Machine-learning estimates, not calculations

ML-r2SCAN+rVV10 gives P4/mmm TiAl(110) on P63/mmc CuAlO2(10-10) (remark: this method failed a lab check: work of separation) a work of separation W_sep of 1.69 J/m2.

ML-r2SCAN+rVV10 gives Fm-3m ZrN(100) on P213 PdGa(110) a work of separation W_sep of 2.21 J/m2.

ML-r2SCAN+rVV10 gives FeNi₃(100) (Pm-3m) covered by WC(10-10) (P-6m2) a work of separation W_sep of 5.23 J/m2.

ML-r2SCAN+rVV10 gives Ta₃Al₂C(100) (P4₁32) covered by Hf(10-10) (P6₃/mmc) a work of separation W_sep of 4.79 J/m2.

ML-r2SCAN+rVV10 gives P63mc CdBr2(0001) on F-43m GaN(111)A a work of separation W_sep of 0.88 J/m2.

ML-r2SCAN+rVV10 predicts that Ru(0001) (P6₃/mmc) covered by HfTe₅(010) (Cmcm) has a work of separation W_sep of 1.45 J/m2.

ML-r2SCAN+rVV10 predicts that LaCuOSe(100) (P4/nmm) covered by KTbS₂(10-14) (R-3m) has a work of separation W_sep of 1.03 J/m2.

ML-r2SCAN+rVV10 gives TiW(100) (Fd-3m) [bcc (100)] covered by Ti₃Al(10-10) (P6₃/mmc) a work of separation W_sep of 3.96 J/m2.

ML-r2SCAN+rVV10 predicts that Pm-3n Mo3Ge(100) on P42/mnm TaO2(110) has a work of separation W_sep of 2.43 J/m2.

ML-r2SCAN+rVV10 gives Cs₂TeBr₆(100) (Fm-3m) covered by ScRh₃(100) (Pm-3m) (remark: this method failed a lab check: work of separation) a work of separation W_sep of 0.54 J/m2.

ML-r2SCAN+rVV10 gives I-42d AgAlS2(110) on I-42d CaGeN2(110) a work of separation W_sep of 1.05 J/m2.

ML-r2SCAN+rVV10 predicts that K(110) on Sn-ended CaSnO3(010) (orthorhombic perovskite structure) (remark: this method failed a lab check: a work of adhesion's change between two substrates) has a work of separation W_sep of 1.31 J/m2.

ML-r2SCAN+rVV10 gives Fd-3m YPt2(110) on Pa-3 SrN2O6(110) (remark: this method failed a lab check: work of separation) a work of separation W_sep of 1.55 J/m2.

ML-r2SCAN+rVV10 gives RbDyO₂(0001) (R-3m) covered by ZnSiN₂(100) (Pna2₁) a work of separation W_sep of 0.51 J/m2.

ML-r2SCAN+rVV10 predicts that corundum-type In₂O₃(11−20) with a Sc(0001) overlayer (remark: this method failed a lab check: a work of adhesion's change between two substrates) has a work of separation W_sep of 5.75 J/m2.

ML-r2SCAN+rVV10 predicts that W₂C(101) (Pbcn) covered by Be(0001) (P6₃/mmc) has a work of separation W_sep of 3.94 J/m2.